- Cu2Rh3 (P-3m1): ML-DFT-r2SCAN (remark: without LO-TO splitting) ω_max(Γ) 247 1/cm
- Se6Ga5Bi (Immm): ML-DFT-r2SCAN ωp 4.13 eV
- Y2La4As3P2 (I4/mmm): ML-r²SCAN+rVV10 predicted bandgap 0.00 eV
- F solute in hcp Co at 500 K: ML-DFT-r2SCAN free energy of grain boundary segregation -1.15 eV
- RaCa2As2 (P-3m1): ML-r²SCAN+rVV10 formation energy -1.37 eV/atom
- non-crystalline Mg-La-Si-O (cation ratio Mg:La:Si = 49:47:4): ML-DFT-r2SCAN (remark: a learned potential made the glass) formation energy -3.16 eV/atom
- amorphous Si75Hf25 oxynitride with 60% N: ML-r²SCAN+rVV10 (remark: a learned potential made the glass) formation energy -1.92 eV/atom
- a-B0.7Hf0.3O1.2N0.3 in contact with 4H-SiC: ML-r²SCAN with hybrid band edges (remark: a learned potential made the glass; this method failed a lab check) conduction-edge offset (barrier for electrons) 1.87 eV
- ordered Mg0.75Cd0.25Se (I41/amd): ML-r²SCAN+rVV10 mean linear CTE at 300 K 14.6 10⁻⁶/K
- Ta2Si/GaSb(001) Schottky contact: ML-DFT-r2SCAN interface energy per unit area 1.41 J/m2
- LiMgVO4 (R-3), Cl on O's site: ML-DFT-HSE06 (remark: further charges may be stable) (+/0) CTL above the VBM 3.08 eV
- 1L-GaTe contacted by RuO2(110): ML-r²SCAN+rVV10 work per unit area to rigidly separate the interface 0.40 J/m2